compound; symmetry; case; functional; result
rhombohedral K7PbSb2B15O30; R32; -; ML-r2SCAN meta-GGA; hole mass (along c) 2.38 m_e
monoclinic InHfPSe6; P2_1/c; at 300 K; ML-r²SCAN+rVV10; lattice thermal diffusivity 0.57 mm²/s